Formula	Symmetry	Theory	Result
rhombohedral ErMo₆Se₈	No. 148	ML-r²SCAN	plasma frequency 1.3 eV
Zn9SnGa2	P4/mmm	ML-r²SCAN	plasma frequency 9.5 eV
rhombohedral Zr₆CBi	No. 148	ML-r²SCAN	plasma frequency 2.3 eV
orthorhombic ZrTa₁₄Nb	No. 65	ML-r²SCAN	plasma frequency 6.6 eV
orthorhombic NiIr₂Ge₆	No. 71	ML-r²SCAN	plasma frequency 4.7 eV
monoclinic Mg₂Au₃Cu₂	No. 12	ML-r²SCAN	plasma frequency 7.1 eV
cubic YPd₄Ag	No. 216	ML-r²SCAN	plasma frequency 4.3 eV
monoclinic Y₂PaRh₂	No. 15	ML-r²SCAN	plasma frequency 2.0 eV
monoclinic Y₃Fe₂₇Si₈Ge₄	No. 8	ML-r²SCAN	plasma frequency 2.3 eV
rhombohedral LaPd₂Si	No. 166	ML-r²SCAN	plasma frequency 5.2 eV
monoclinic Pd₄Pt₂Au₃	No. 12	ML-r²SCAN	plasma energy in r2SCAN 4.7 eV
tetragonal Ba₂PtO₄	No. 139	ML-r²SCAN	plasma frequency 2.7 eV
tetragonal CaLa₂Au₃	No. 123	ML-r²SCAN	plasma frequency 4.8 eV
tetragonal YGaNiSn₂	No. 129	ML-r²SCAN	plasma frequency 4.0 eV
tetragonal TiAgZn	No. 129	ML-r²SCAN	plasma frequency 4.3 eV
tetragonal LaIrSi	No. 109	ML-r²SCAN	plasma frequency 2.5 eV
orthorhombic Ta₃VIn₁₄As₇Au₂₁	No. 36	ML-r²SCAN	plasma frequency 2.5 eV
tetragonal U₈Ge₅Bi	No. 82	ML-r²SCAN	plasma frequency 1.2 eV
cubic Zr₃In	No. 221	ML-r²SCAN	plasma frequency 3.6 eV
cubic La₄MgBi₁₂	No. 229	ML-r²SCAN	plasma frequency 4.4 eV
orthorhombic CrCoSiNiP₄	No. 65	ML-r²SCAN	plasma frequency 2.9 eV
CuCoTe4	C2/m	ML-r²SCAN	plasma frequency 4.0 eV
MnCuP	P-62m	ML-r²SCAN	plasma frequency 1.4 eV
monoclinic Ca₂ScNi₄GeAs₂	No. 11	ML-r²SCAN	plasma frequency 3.1 eV